| crystal | symmetry | method | longitudinal piezoelectric g constant maximised over direction [mV m/N] |
|---|---|---|---|
| AlMgCaLiS<sub>4</sub> | Pc | ML-r2SCAN | 135 |
| GaScBa<sub>2</sub>S<sub>5</sub> | Cmc2<sub>1</sub> | ML-r2SCAN+rVV10 and r2SCAN | 32 |
| FeVNb<sub>4</sub>O<sub>14</sub> | P1 | ML-r2SCAN+U and HSE06 | 43 |
| AlInCu<sub>2</sub>Se<sub>4</sub> | I-4 | ML-r2SCAN+rVV10 and r2SCAN | 18 |
| CdMg<sub>2</sub>Te<sub>3</sub> | Cc | ML-r2SCAN+rVV10 and r2SCAN | 52 |
| Ag2SiTe2S | Cmc21 | ML-r2SCAN+rVV10 and r2SCAN | 48 |
| AgLaPoS | P2<sub>1</sub> | ML-r2SCAN | 41 |
| CaMg<sub>3</sub>Si<sub>4</sub>O<sub>12</sub> | R32 | ML-r2SCAN | 18 |